Surrogate-model predictions

Formula; Method; Ideal work of separation [J/m²]
rutile-type IrO₂(100) deposited on NaCl-type PaN(100); ML-estimated r²SCAN+rVV10; 5.2